Output of a DFT surrogate for known or invented materials

Cs8CaHg3S8 (#56) by ML-r²SCAN+rVV10 → effective hole mass 7.0 m0
Nd3B6SbO16 (P-1) by ML-DFT-r2SCAN → effective hole mass 9.8 m0